Output of a DFT surrogate for known or invented materials

cobalt-tungsten-aluminum metallic glass (37 at.% Co, 33 at.% W and 30 at.% Al) by ML-r2SCAN (remark: a learned potential made the glass) → ΔE_f 0.06 eV/atom
AuAl2(111) contact to ML GaTe by ML-r2SCAN+rVV10 with HSE06 band edges (remark: this method failed a lab check) → n-type Schottky barrier height 0.56 eV
La2Al3Ga [Pmm2, orthorhombic] by ML-r2SCAN → G-modulus 52 GPa
BaGa2O4 [P21/c], Ga on Ba's site by ML-HSE06 (remark: further charges may be stable) → (1+/0) level relative to the valence band maximum 3.14 eV
Hf2Mn5V4Ga2S20 [Imm2, orthorhombic] by ML-r2SCAN → unscreened plasma frequency 0.42 eV
GaP0.375As0.625/Al0.0625Ga0.9375As0.1875P0.8125 heterojunction, pseudomorphic on Al0.1875Ga0.8125P(001) by ML-HSE06+SOC (remark: this method failed a lab check) → valence band lineup (GaAs0.625P0.375 measured from Al0.0625Ga0.9375As0.1875P0.8125) 0.37 eV
Cs2SiH5F [I4mm, tetragonal] by ML-HSE06 → ε_inf 2.73
NiSi2(110) contact to ML GaS by ML-r2SCAN+rVV10 → unrelaxed work of adhesion 0.31 J/m2
La4Bi2N2S (20-1) surface [C2/m, monoclinic] by ML-r2SCAN+rVV10 → γ_surf 0.63 J/m2
amorphous gallium-arsenic-antimony (49 at.% Ga, 10 at.% As and 41 at.% Sb) by ML-r2SCAN+D3 (remark: a learned potential made the glass) → predicted gap without tail states 1.32 eV
Sr20Ga5Ir7O44 [Pm, monoclinic], Ga/Ir site exchange, charge: 0 by ML-r2SCAN → total energy change on exchanging the positions of two nearby atoms -0.13 eV
Ca3CdPdO6 [R-3c, rhombohedral] by ML-r2SCAN → heat of formation -2.19 eV/atom
CoGa5(BO3)6 [P321, trigonal] by ML-r2SCAN → G-modulus 123 GPa
Ga0.125In0.875P/GaAs0.25P0.6875Sb0.0625 heterojunction, pseudomorphic on InP(001) by ML-HSE06+SOC (remark: this method failed a lab check) → valence band lineup (In0.875Ga0.125P measured from GaAs0.25P0.6875Sb0.0625) -0.51 eV
Ti2GaN(10-10)/Cs2TeCl6(111) interface by ML-r2SCAN+rVV10 (remark: this method failed a lab check) → interface separation energy 0.46 J/m2
Ba2Mn2BP4Ir4Pd6 [Cmm2, orthorhombic] by ML-r2SCAN → predicted electronic band gap 0.00 eV
Zn2ScTi2TaO10 [P21/c] by ML-r2SCAN → bulk modulus B_0 168 GPa
W2NCl9 [P21/c, monoclinic], point defect H(i) by an ML model of the study of a defect (r2SCAN+rVV10, against HSE06's band edges, with one trapped carrier's self-interaction removed) (remark: further charges may be stable) → mid-gap defect formation energy in the most favourable chemical-potential limit -0.01 eV
Fm-3m Au(100) on Pnma GeS(100), fit 2 by ML-r2SCAN+rVV10 with HSE06 band edges (remark: this method failed a lab check) → n-type Schottky barrier height 0.90 eV
Ba3Rh2WO9 [P63/mmc, hexagonal] by ML-HSE06 → predicted electronic band gap 2.97 eV
Ag3In2 (01-13) surface [P-3m1, trigonal] by an ML model of the study of adsorption in HSE06 (starting from r2SCAN's structures) → ΔE_H* (HSE06) 0.29 eV
Sr5La2Ta6O23 (01-12) surface [R-3m, rhombohedral] by ML-r2SCAN+rVV10 → γ_surf 1.35 J/m2
Ag2B2TeS3 [C2, monoclinic] by ML-r2SCAN → κ_L (avg., isotopically pure, 300 K, r2SCAN-BTE) 1.17 W m-1 K-1
ScRhCuSi2 [I-4m2] by ML-r2SCAN → predicted electronic band gap 0.00 eV
Cu2Zn2O3 [R-3m, rhombohedral] by ML-r2SCAN+rVV10 → heat of formation -1.05 eV/atom
Ga0.5In0.5Sb/Mg0.6875Cd0.3125Se heterojunction, pseudomorphic on GaSb(110) by ML-HSE06+SOC (remark: this method failed a lab check) → valence band lineup (In0.5Ga0.5Sb measured from Cd0.3125Mg0.6875Se) 2.23 eV
Ba8HfTi7O24 (110) surface [I4/mmm, tetragonal], from the bulk band edges by ML-HSE06 → ionization energy 6.83 eV
amorphous indium-tellurium-sulfur (30 at.% In, 36 at.% Te and 34 at.% S) by ML-r2SCAN+rVV10 (remark: a learned potential made the glass) → tensile modulus 28.8 GPa
NaTlO2 (10-14) surface [R-3m, rhombohedral] by ML-r2SCAN → ionization energy 5.29 eV
a-Sc12.4Ta11.7Hf9.4O66.6 by ML-r2SCAN (remark: a learned potential made the glass) → static dielectric constant 19.8
ScInO3 [R-3, rhombohedral] by ML-r2SCAN → valence-band hole effective mass 2.90 mₑ
burnt lime [Fm-3m, cubic], point defect F(O) by ML-r2SCAN with HSE06 band edges (remark: further charges may be stable) → (1+/0) level relative to the valence band maximum 5.31 eV